Surrogate-model predictions

crystal	space group	case	theory	remark	result
Ga1 N1	-	indium incorporated on the gallium sublattice paired with sodium incorporated on the gallium sublattice	surrogate HSE06	shallow levels aren't counted	transition level above valence band (-1/-2) 1.14 eV
Si	-	substitutional lutetium dopant paired with a substitutional zinc dopant	ML-estimated HSE06	-	binding energy (positive if they attract) (Lu_Si(0) + Zn_Si(-1) → Lu_Si–Zn_Si(-1)) 1.62 eV
monoclinic HfO2	-	manganese interstitial migration, charge state 0	surrogate r2SCAN	-	migration barrier 2.61 eV
α-quartz GeO2	-	cadmium interstitial migration, charge state +2	estimated r2SCAN	-	migration barrier 0.29 eV
cubic diamond (C)	-	substitutional tellurium dopant paired with a chlorine interstitial defect	ML-HSE06	shallow levels aren't counted	transition level above valence band (0/-1) 4.54 eV
zinc-blende GaAs	F-43m	Na on Ga's site next to a vacancy of Ga	ML-predicted HSE06	-	binding energy (positive if they attract) (between neutral defects) 1.34 eV
2H-MoS2	P63/mmc	Be on Mo's site next to Nb on Mo's site	ML-estimated HSE06	shallow levels aren't counted	transition level above valence band (0/-1) 0.16 eV
hafnon (HfSiO4)	-	carbon incorporated on the oxygen sublattice paired with sodium incorporated on the silicon sublattice	ML-HSE06	shallow levels aren't counted	transition level above valence band (+5/+3) 1.77 eV
Al2O3	R-3c	I migration by the vacancy mechanism, corundum, on O's site, paired with a vacancy of O, charge +1	ML-predicted r2SCAN	-	migration barrier 4.81 eV
monoclinic ZrO2	P2_1/c	carbon incorporated on the zirconium sublattice paired with the zirconium self-interstitial	surrogate HSE06	-	binding energy (positive if they attract) (C_Zr(0) + Zr_i(+4) → C_Zr–Zr_i(+4)) 2.25 eV
MgO	Fm-3m	Cd on Mg's site next to Ti on Mg's site	estimated HSE06	-	binding energy (positive if they attract) (Cd_Mg(+1) + Ti_Mg(+2) → Cd_Mg–Ti_Mg(+3)) -0.7 eV
4H-SiC	P63mc	As on Si's site next to Ga on C's site	ML-HSE06	shallow levels aren't counted	transition level above valence band (+1/0) 0.72 eV
In1 P1	-	arsenic incorporated on the indium sublattice paired with strontium incorporated on the indium sublattice	ML-estimated HSE06	-	binding energy (positive if they attract) (Fermi level at mid-gap) 0.84 eV
garnet Y3Al5O12	-	carbon interstitial migration, charge state 0	surrogate HSE06	-	migration barrier 1.53 eV
β-Ga2O3	C2/m	O on Ga's site next to Ti on Ga's site	ML-estimated HSE06	-	binding energy (positive if they attract) (O_Ga(+2) + Ti_Ga(+1) → O_Ga–Ti_Ga(+3)) -0.28 eV
Al1 N1	-	carbon incorporated on the nitrogen sublattice paired with manganese incorporated on the aluminum sublattice	ML-HSE06	-	binding energy (positive if they attract) (between neutral defects) 1.32 eV
HfZrO4	Pc	Sc on Hf's site next to interstitial O, an ordered alloy	ML-estimated HSE06	shallow levels aren't counted	transition level above valence band (+1/-1) 1.23 eV
bixbyite In2O3	Ia-3	W on In's site next to interstitial C	ML-estimated HSE06	-	binding energy (positive if they attract) (W_In(+3) + C_i(+4) → W_In–C_i(+7)) -3.74 eV
2H-WS2	P63/mmc	Ag on W's site next to Ti on W's site	surrogate HSE06	-	binding energy (positive if they attract) (Ag_W(-1) + Ti_W(-1) → Ag_W–Ti_W(-2)) 0.19 eV
rutile SnO2	-	migration of the Mo_Sn–V_Sn pair, charge state -2	estimated HSE06	-	migration barrier 3.62 eV
InGaAs2	P-4m2	Sn migration by the interstitial mechanism, ordered zinc-blende, charge +4	ML-predicted r2SCAN	-	migration barrier 1.46 eV
anatase (TiO2)	-	phosphorus incorporated on the oxygen sublattice paired with strontium incorporated on the titanium sublattice	ML-predicted HSE06	shallow levels aren't counted	transition level above valence band (+3/+1) 2.8 eV
Ge	-	yttrium interstitial migration, charge state +1	ML-HSE06	-	migration barrier 1.54 eV